{"formula": "a-S-Te-Sb (29 at.% Te and 23 at.% Sb, balance S)", "xc": "ML-r2SCAN+rVV10", "remark": "a learned potential made the glass", "gravimetric density [g/cm^3]": 4.49}
{"formula": "W4Al", "sg": "I4/m, No. 87", "case": "(310)-oriented surface", "xc": "ML-r2SCAN", "E_surf [J m-2]": 3.14}
{"formula": "AsP3Pb2O12", "sg": "C2/m, No. 12", "xc": "ML-r2SCAN", "shear elastic modulus [GPa]": 41.9}
{"formula": "LaTe deposited on Ga2AsSb(001)", "xc": "ML-r2SCAN", "specific interfacial energy [J m-2]": 0.05}